CsSbS2 (#61), chlorine substitutional on sulfur (ClS), at the defect's most favorable μ limit | ML-r²SCAN+rVV10 with HSE06 band edges (remark: further charges may be stable) | formation energy at the VBM for charge state -1: 2.80 eV
YPt3 (#62) | ML-DFT (r2SCAN) | second-order elastic constant C66: 73.8 GPa
Gd4Sb2O9 (#55) | ML-r²SCAN + SOC | r2SCAN gap with SOC: 2.99 eV
Cs2Nd2Se3S (#166) | ML-r²SCAN+rVV10 | transverse sound velocity: 2.15 km s⁻¹
Au7Mg2Ga2 (Imm2) | ML-DFT (r2SCAN) | unscreened intraband plasma energy: 6.18 eV
Ba2VAuCu6 (R-3m) | ML-DFT (r2SCAN) | wavelength of the dip in reflectivity: 545 nm
K2LiSbS4 (#121) | ML-r²SCAN+rVV10 | m_dh*: 3.33 m0
Sr2PdCr3 (#25) | ML-DFT (r2SCAN) | N(E_F): 0.498 per eV per atom
Rh2ZnAl (Fm-3m) | ML-DFT (r2SCAN) | Poisson's ratio (μ): 0.282
MgZnFeN (#12) | ML-DFT (r2SCAN) | universal anisotropic index: 1.52
Co3IrPd4 (#166) | ML-DFT (r2SCAN) | compressional wave velocity: 4.98 km s⁻¹
hexagonal CuS (0001)/Cu3Au-type NbIr3 (100) stack, lattice match 3 | ML-r²SCAN+rVV10 | closest atomic contact across the interface: 2.38 angstrom
Sr2Rh3Sb4 (#69) | ML-DFT (r2SCAN) | Young's modulus: 83 GPa
Zr4TiCu5 (P4/mmm) | ML-DFT (r2SCAN) | hyperbolic bandwidth: 0.000 eV
amorphous Fe65Ca35 oxide | ML-r²SCAN+rVV10 (remark: a learned potential made the glass) | mean coordination of the cations: 5.21
La3Ta2Ga6Rh10Au (#139) | ML-DFT (r2SCAN) | interband ε_2 at 0.75 eV: 40.5
Mg6WNi5 (#10) | ML-DFT (r2SCAN) | spin polarization of the current: 9 %
Ba2YScTe5 (#36) | ML-r²SCAN+rVV10 | second-order elastic constant C33: 50 GPa
Mg3Be3Sn6Ge2Se22 (#2) | ML-r²SCAN+rVV10 | hole mass parallel to the c-axis: 1.95 m0
BaCaTi2N4 (P4mm) | ML-DFT (r2SCAN) | m_dh*: 2.04 m0
CuNiFeKrS4 (#2) | ML-r²SCAN+rVV10 | root mean square (RMS) electron velocity on the Fermi surface: 1.81 ×10⁵ m/s
Mg2Ta2O7 (#63) | ML-DFT (r2SCAN) | m_dh*: 3.84 m0
BaMg7Zn24O32 (#1) | ML-DFT (r2SCAN) | universal anisotropic index: 0.255
K2WI2Br4 (I4/mmm) | ML-r²SCAN+rVV10 shifted to the HSE06 gap | predicted absorption onset energy minus bandgap: 0.821 eV